Learned estimates of DFT results for known or invented materials.

* CuSnF₆ (copper tin fluoride) (space group P1̄, triclinic): ML-r2SCAN+U vibrational free energy at 50 K 52.0 meV atom⁻¹